Approximate values: calculated results with some random noise added.

Using approximate HSE06+SOC, we find that the barrier height for electrons going from Si$_{0.5}$Ge$_{0.5}$ to Si$_{0.90625}$Ge$_{0.09375}$ for a Si$_{0.5}$Ge$_{0.5}$/Si$_{0.90625}$Ge$_{0.09375}$ heterostructure grown on Si$_{0.5}$Ge$_{0.5}$(001) is about -0.21 eV.
With the approximate HSE06+SOC functional, the barrier height for electrons going from MgSe to Cd$_{0.875}$Mg$_{0.125}$S for a magnesium selenide/Cd$_{0.875}$Mg$_{0.125}$S heterostructure grown on CdS(001) works out to about -1.27 eV.
Approximate HSE06+SOC predicts the barrier height for electrons going from GaN to In$_{0.125}$Al$_{0.1875}$Ga$_{0.6875}$N for GaN/In0.125Al0.1875Ga0.6875N on GaN(10−10) to be -0.28 eV.
The table lists the approximate dielectric-dependent hybrid+SOC barrier height for electrons going from β-Al$_{0.75}$Ga$_{1.25}$O$_3$ to β-Ga$_2$O$_3$ for a β-Al$_{0.75}$Ga$_{1.25}$O$_3$/β-Ga$_2$O$_3$ heterostructure grown on β-Al$_{0.75}$Ga$_{1.25}$O$_3$(010) as about -0.79 eV.
Within the approximate HSE06+SOC approximation, the barrier height for electrons going from MgS to ZnS$_{0.6875}$Te$_{0.3125}$ for a magnesium sulfide/ZnS$_{0.6875}$Te$_{0.3125}$ heterostructure grown on ZnSe(001) takes the value -0.6 eV.
The approximate HSE06+SOC data give the barrier height for electrons going from InAs$_{0.625}$P$_{0.375}$ to Hg$_{0.0625}$Cd$_{0.9375}$S$_{0.3125}$Se$_{0.6875}$ for an InAs$_{0.625}$P$_{0.375}$/Hg$_{0.0625}$Cd$_{0.9375}$S$_{0.3125}$Se$_{0.6875}$ heterostructure grown on InAs(110) (remark: this method failed a lab check: barrier for electrons) as about -0.05 eV.
The barrier height for electrons going from In$_{0.0625}$Ga$_{0.9375}$Sb to InAs for an In$_{0.0625}$Ga$_{0.9375}$Sb/indium arsenide heterostructure grown on InAs(001), according to approximate HSE06+SOC, is -0.77 eV.
